Machine-learning estimates, not calculations

LuRh2(111) [Fd-3m]/Ti2AlN(0001) [P63/mmc] by ML-r²SCAN+rVV10 -> separation work 5.6 J/m²
P4/mmm FeNi(101) on P63/mmc MnAs(10-11) by ML-r²SCAN+rVV10 -> separation work 2.74 J/m²
Li(110)/Ca-terminated CaZrO3(010) by ML-r²SCAN+rVV10 (remark: this method failed a lab check: a work of adhesion's change between two substrates) -> ideal work of separation (W_sep) 0.99 J/m²
Pm-3n Mo3Ge(100) on Fm-3m AgCl(100) by ML-r²SCAN+rVV10 (remark: this method failed a lab check: work of separation) -> separation work 1.99 J/m²
Ag(001) on MgF2(101) (rutile structure) by ML-r²SCAN+rVV10 (remark: this method failed a lab check: a work of adhesion's change between two substrates) -> ideal work of separation (W_sep) 0.45 J/m²
Al(111) [Fm-3m]/La(0001) [P63/mmc] by ML-r²SCAN+rVV10 -> separation work 2.19 J/m²
TbZn(110) [Pm-3m]/YRh2(110) [Fd-3m] by ML-r²SCAN+rVV10 -> separation work 3.32 J/m²
R-3m RbTbSe2(10-14) on F-43m TbNiSb(110) by ML-r²SCAN+rVV10 -> separation work 0.89 J/m²